Surrogate-model predictions

At the surrogate HSE06 level, interstitial C next to interstitial Ni in α-quartz GeO2 [P3121] (remark: shallow levels aren't counted) shows a transition level above valence band (+2/+1) of 2.86 eV.